- Lu3AuO6 [P-1], temperature: 300: ML-r2SCAN mean lattice thermal conductivity with one isotope of each element at 300 K by the Boltzmann equation in r2SCAN 7.1 W/(m K)
- P21/m HfS3(001) on Fm-3m BaS(100): ML-r²SCAN+rVV10 with HSE06 band edges valence offset (film less substrate) -1.19 eV
- ordered Ge0.5Si0.5P [R3m]: ML-r2SCAN formation energy -0.11 eV/atom
- MgZn2Cl6 [I212121]: ML-HSE06 predicted band gap 5.76 eV
- Mg3La6O11 [P-3m1], neutral O vacancy, O-rich: ML-r2SCAN formation energy 6.25 eV
- LuSi on InP(110): ML-r²SCAN with HSE06 band edges (remark: this method failed a lab check) electron barrier 0.19 eV
- Ta4BeB3 [Pmm2]: ML-r2SCAN (remark: without LO-TO splitting) highest zone-center phonon frequency 724 cm-1
- MgGeBiPd3 [F-43m]: ML-PBEsol + SOC phonon-limited resistivity at 300 K 27.0 μΩ cm